{"formula": "lanthanum aluminate (LaAlO₃)", "sg": "Pnma", "xc": "ML-r²SCAN+U", "remark": "without LO-TO splitting", "highest optical phonon frequency at Γ [1/cm]": 758}
{"formula": "amorphous Ta66Lu26Si8 oxide", "xc": "ML-r²SCAN", "remark": "a learned potential made the glass", "static dielectric constant ε_0": 15}
{"formula": "Os (0001) deposited on Pt₂Si (101)", "xc": "ML-r²SCAN+rVV10", "remark": "this method failed a lab check", "work of separation W_sep [J/m^2]": 3.5}
{"formula": "Li₂CaF₄", "sg": "Cmmm", "xc": "ML-HSE06", "predicted band-gap energy [eV]": 9.5}